Estimated by a model fitted to DFT

A Be substitutional on Hf paired with a Ca substitutional on Hf in baddeleyite-type HfO2 was studied in surrogate HSE06, where its pair binding energy (energy released on pairing) for (Be(Hf)-Ca(Hf))²⁻ from Be(Hf)⁰ + Ca(Hf)²⁻ equals 1.37 eV. A Ga substitutional on In paired with a Li substitutional on In in bixbyite In2O3 (Ia-3, #206) was studied in estimated HSE06, where its pair binding energy (energy released on pairing) for neutral defects equals 0.33 eV. Within surrogate HSE06, an As substitutional on N paired with a Mn interstitial in hexagonal GaN is found to have a pair binding energy (energy released on pairing) for neutral defects of 0.23 eV. Within ML-estimated HSE06, a substitutional Al dopant paired with a substitutional In dopant in cubic diamond (C) is found to have a pair binding energy (energy released on pairing) for EF at midgap of 0.87 eV. Within ML-HSE06, Ag on Si's site next to a vacancy of Si in diamond cubic Si (Fd-3m) is found to have a pair binding energy (energy released on pairing) for EF at the CBM of 2.84 eV. A Ca substitutional on Ga paired with a Sc substitutional on In in GaInO4Zn (P2/m, #10) (modeled as an ordered alloy) was studied in ML-estimated HSE06, where its pair binding energy (energy released on pairing) for (Ca(Ga)-Sc(In))⁰ from Ca(Ga)⁰ + Sc(In)⁰ equals 0.12 eV. Al on Ca's site next to Si on Ca's site in CaF2 (Fm-3m) was studied in surrogate HSE06, where its pair binding energy (energy released on pairing) for (Al(Ca)-Si(Ca))³⁺ from Al(Ca)¹⁺ + Si(Ca)²⁺ equals 0.07 eV. Within ML-HSE06, a Sb substitutional on Zr paired with a Si substitutional on Zr in monoclinic O2Zr is found to have a pair binding energy (energy released on pairing) for EF at the CBM of -0.06 eV. Hf on Mo's site next to Re on Mo's site in 2H-MoS2 (P63/mmc) was studied in estimated HSE06, where its pair binding energy (energy released on pairing) for EF at midgap equals 0.9 eV. A Ga substitutional on W paired with a Cu interstitial in 2H-S2W (P63/mmc, #194) was studied in ML-HSE06, where its pair binding energy (energy released on pairing) for (Ga(W)-Cu(i))²⁻ from Ga(W)³⁻ + Cu(i)¹⁺ equals 1.7 eV. Within ML-predicted HSE06, a Ni interstitial paired with a vanadium interstitial in Ge-I is found to have a pair binding energy (energy released on pairing) for (Ni(i)-vanadium(i))²⁺ from Ni(i)⁰ + vanadium(i)²⁺ of 0.19 eV. Within surrogate HSE06, an In substitutional on Sn paired with a Na substitutional on Sn in α-OSn (P4/nmm, #129) is found to have a pair binding energy (energy released on pairing) for (In(Sn)-Na(Sn))⁰ from In(Sn)¹⁻ + Na(Sn)¹⁻ + 2 h⁺ of 0.14 eV.